| formula | symmetry | system | theory | diffusion barrier [eV] |
|---|---|---|---|---|
| yttrium nickel germanide (YNiGe3) | Cmmm, No. 65 | diffusion of interstitial Ge, path: the easiest | ML-r2SCAN on a learned potential's paths | 0.37 |
| intermetallic BeSr4 | Im-3m, No. 229 | diffusion of interstitial Sr, path: the easiest | ML-r2SCAN on a learned potential's paths | 0.07 |
| intermetallic Cr5Ir3 | P63/mcm, No. 193 | diffusion of interstitial Cr, path: the easiest | ML-r2SCAN on a learned potential's paths | 0.71 |
| strontium titanium oxide (Sr4Ti4O11) | P4/mmm, No. 123 | O vacancy (V_O) diffusion, path: the easiest | ML-r2SCAN+U on a learned potential's paths | 1.05 |
| MgSi2O5 | Pnma | Mg migration by the vacancy mechanism, charge: 2, path: the easiest | ML-r2SCAN on a learned potential's paths | 1.51 |
| rubidium copper oxide (RbCu3O2) | P-3m1, No. 164 | O vacancy (V_O) diffusion, ion charge: -2, path: the easiest | ML-r2SCAN on a learned potential's paths | 1.06 |
| AgInO2 | R-3m | Ag migration by the interstitial mechanism, charge: 1, path: the easiest | ML-HSE06 on a learned potential's paths | 0.03 |
| Nb8CoPt2Se6 | Pnma | Se migration by the vacancy mechanism, path: the easiest | ML-r2SCAN on a learned potential's paths | 1.92 |
| intermetallic Pa3Au | P-1, No. 2 | diffusion of interstitial Pa, path: the easiest | ML-r2SCAN on a learned potential's paths | 0.27 |
| Ag2AlBO4 | P-42m, No. 111 | Ag vacancy (V_Ag) diffusion, ion charge: 2, path: the easiest | ML-HSE06 on a learned potential's paths | 0.29 |
| calcium bismuth oxide (Ca2Bi2O5) | P21/c, No. 14 | Ca vacancy (V_Ca) diffusion, ion charge: 2, path: the easiest | ML-HSE06 on a learned potential's paths | 1.10 |
| La2O(CN2)2 | C2/c | O migration by the vacancy mechanism, charge: -2, path: the easiest | ML-HSE06 on a learned potential's paths | 1.43 |
| CdZnSe2 | R3m | Zn migration by the vacancy mechanism, charge: 2, path: the easiest | ML-r2SCAN+rVV10 on a learned potential's paths | 1.13 |
| LaTiSbO6 | P-1, No. 2 | Sb vacancy (V_Sb) diffusion, ion charge: 2, path: the easiest | ML-r2SCAN on a learned potential's paths | 2.14 |
| Ca8Sb4H2O | I4/mmm | O migration by the vacancy mechanism, charge: -2, path: the easiest | ML-r2SCAN on a learned potential's paths | 2.56 |
| AgInTe2 | I-42d | Ag migration by the interstitial mechanism, charge: 1, path: the easiest | ML-r2SCAN+rVV10 on a learned potential's paths | 0.17 |